Machine-learning estimates, not calculations

Task: estimate the ML-HSE06 result for a complex of a Cd atom occupying a Zr site and Sr substituting for Zr in monoclinic ZrO2 (P21/c).
Answer: binding energy (positive if they attract) (Cd_Zr(-1) + Sr_Zr(0) → Cd_Zr–Sr_Zr(-1)) 1.13 eV

Q: What does estimated r2SCAN give for the Mn interstitial carrying total charge +2 in SiGe (ordered zinc-blende)?
A: The rate-limiting migration barrier is 0.71 eV.

Task: estimate the ML-estimated HSE06 result for As on Ga's site next to Zn on Ga's site in alpha-GaN.
Answer: binding energy (Fermi level at the conduction band's bottom) 0.17 eV

Q: What does surrogate HSE06 give for the I_F-V_F pair, q = -1 in YF3 (orthorhombic)?
A: The long-range migration barrier is 2.3 eV.